Surrogate-model predictions

rutile GeO2 (P42/mnm), vacancy–Cl complex (V_O–Cl_O)
functional: ML-estimated HSE06
binding energy (positive if bound) for Cl_O^• + V_O^× -> (Cl_O–V_O)^•: 0.58 eV

B4 ZnO, La–Al complex (La_Zn–Al_Zn)
functional: estimated HSE06
binding energy (positive if bound) for neutral defects: -0.38 eV

alpha-Al2O3 (R-3c), Sn–Ca complex (Sn_Al–Ca_Al)
functional: ML-predicted HSE06
binding energy (positive if bound) for Ca_Al^• + Sn_Al^• -> (Ca_Al–Sn_Al)^••: -0.04 eV

tetragonal TiSrO3 (I4/mcm), vacancy–Mo complex (V_Ti–Mo_Sr)
functional: ML-estimated HSE06
binding energy (positive if bound) for Mo_Sr^••• + V_Ti^× -> (Mo_Sr–V_Ti)^•••: 0.43 eV

2H-WS2, Fe–Se complex (Fe_i–Se_S)
functional: ML-HSE06
binding energy (positive if bound) for E_F at the VBM: -0.04 eV

ZnGaInO4 (P2/m), Li–S complex (Li_i–S_O), ordered alloy
functional: estimated HSE06
binding energy (positive if bound) for neutral defects: 0.12 eV

hafnon (HfSiO4), Sb–P complex (Sb_Si–P_Si)
functional: ML-predicted HSE06
binding energy (positive if bound) for E_F at midgap: -0.28 eV

beta-Si3N4, Na–B complex (Na_Si–B_Si)
functional: surrogate HSE06
binding energy (positive if bound) for B_Si^× + Na_Si^× -> (B_Si–Na_Si)^×: 1.48 eV

ceria (CeO2), Ba–As complex (Ba_Ce–As_Ce)
functional: ML-predicted HSE06
binding energy (positive if bound) for neutral defects: 2.78 eV

sinoite (Si2N2O), O–F complex (O_N–F_N)
functional: surrogate HSE06
binding energy (positive if bound) for F_N′′ + O_N′ -> (F_N–O_N)′′′: -0.22 eV

zincblende InP, vacancy–O complex (V_In–O_P)
functional: estimated HSE06
binding energy (positive if bound) for E_F at midgap: 1.75 eV

c-In2O3, Sc–La complex (Sc_In–La_In)
functional: ML-HSE06
binding energy (positive if bound) for neutral defects: 0.1 eV